Rough figures, taken from calculations and perturbed at random

Q: What does approximate HSE06 give for substitutional fluorine on the oxygen sublattice next to lanthanum replacing a hafnium atom in HfO2 in Pca21?
A: The binding energy (positive if they attract) (between neutral defects) is 5.93 eV.

Task: estimate the approximate HSE06 result for the C_Si-H_i pair in silicon.
Answer: ε(0/-1) referenced to the valence band edge 1.59 eV

Task: estimate the approximate HSE06 result for substitutional Si on the As site directly beside Be occupying one Ga site in zinc-blende GaAs.
Answer: binding energy (positive if they attract) (Be_Ga(-1) + Si_As(-1) → Be_Ga–Si_As(-2)) -0.43 eV

Task: estimate the approximate HSE06 result for O occupying one F site in the first coordination shell of Y at a site normally held by Ca in CaF2 in Fm-3m (remark: the host may rearrange around O_F–Y_Ca(-2)).
Answer: E(0/-2) − E_VBM 9.65 eV

Task: estimate the approximate HSE06 result for a complex of the Li_Ga substitutional defect and Sn occupying one Ga site at nearest-neighbour separation in hexagonal GaN.
Answer: binding energy associated with Li_Ga(-1) + Sn_Ga(+1) → Li_Ga–Sn_Ga(0) 0.29 eV

Q: What does approximate HSE06 give for substitutional S on the O site immediately neighbouring Hf substituting for Si in α-quartz SiO2 (remark: the host may rearrange around Hf_Si–S_O(+2))?
A: The location of ε(+2/+1) above the valence band edge is 1.44 eV.

Task: estimate the approximate HSE06 result for a complex of a S_C substitution and Sn replacing a C atom in C in Fd-3m (remark: S_C–Sn_C(0) has rearranged away from the named sites; the host may rearrange around S_C–Sn_C(0); S_C–Sn_C(0) may not be converged; S_C–Sn_C(-1) has rearranged away from the named sites; the host may rearrange around S_C–Sn_C(-1); S_C–Sn_C(-1) may not be converged).
Answer: ε(0/-1) above the valence band maximum 3.86 eV

Q: What does approximate r2SCAN give for Li migration by the interstitial mechanism in HfZrO4 in Pc (ordered ferroelectric, charge +1)?
A: The migration barrier (along [1 0 0]) is 1.15 eV.